Estimated by a model fitted to DFT

Formula	Method	Work of separation [J/m²]
Ba3As2O8 (0001) with an InF3 (0001) overlayer	estimated r²SCAN+rVV10	0.51